| Compound | Functional | Remark | Schottky barrier height for electrons [eV] |
|---|---|---|---|
| film of fcc Al (110) on orthorhombic Ta3N5 (110) | ML-r2SCAN+rVV10 with HSE06 band edges | this method failed a lab check | 0.14 |
| P63/mmc Zn(0001) on Fd-3m ZnAl2O4(111) | ML-r2SCAN+rVV10 with HSE06 band edges | this method failed a lab check | 2.54 |
| film of bcc Na (100) on hexagonal WSe2 (0001) | ML-r2SCAN+rVV10 with HSE06 band edges | this method failed a lab check | 0.37 |
| P6/mmm AlB2(10-11) on R-3 ZnSnF6(01-12) | ML-r2SCAN+rVV10 with HSE06 band edges | this method failed a lab check | 0.36 |
| film of cubic TiN (100) on tetragonal Pb2ZrTiO6 (110) [perovskite (100)] | ML-r2SCAN+rVV10 with HSE06 band edges | this method failed a lab check | 0.33 |
| film of fcc Cu (110) on trigonal GaPO4 (0001) | ML-r2SCAN+rVV10 with HSE06 band edges | this method failed a lab check | 2.53 |
| P-62m TaN(11-20) on Fm-3m SnTe(110) | ML-r2SCAN+rVV10 with HSE06 band edges | this method failed a lab check | 0.56 |
| film of MAX-phase Ti2AlN (0001) on hexagonal SrCuAs (10-10) | ML-r2SCAN+rVV10 with HSE06 band edges | this method failed a lab check | 0.65 |
| film of orthorhombic TiSi (210) on cubic BaSnO3 (100) | ML-r2SCAN+rVV10 with HSE06 band edges | this method failed a lab check | -0.51 |
| R3m NiS(02-21) on I-42d CdSiAs2(101) | ML-r2SCAN+rVV10 with HSE06 band edges | this method failed a lab check | 1.08 |
| film of cubic NiMnSb (111) on layered LiNbO2 (0001) | ML-r2SCAN+rVV10 with HSE06 band edges | this method failed a lab check | 1.84 |
| film of tetragonal NbAs (101) on cubic In2O3 (100) | ML-r2SCAN+rVV10 with HSE06 band edges | this method failed a lab check | -0.40 |
| film of cubic LuMg (110) on CsCl-type TlCl (110) | ML-r2SCAN+rVV10 with HSE06 band edges | this method failed a lab check | -0.11 |
| film of tetragonal Cr5B3 (112) on trigonal BaMg2P2 (0001) | ML-r2SCAN+rVV10 with HSE06 band edges | this method failed a lab check | 0.17 |
| film of tetragonal Ni3P (110) on cubic CsAu (110) | ML-r2SCAN+rVV10 with HSE06 band edges | this method failed a lab check | 0.13 |
| P63/mmc Ti(10-11) on P3121 AlPO4(10-10) | ML-r2SCAN+rVV10 with HSE06 band edges | this method failed a lab check | 0.98 |